a-Si30.3Mg4.5O65.2; ML-r²SCAN (remark: a learned potential made the glass); formation energy -2.91 eV/atom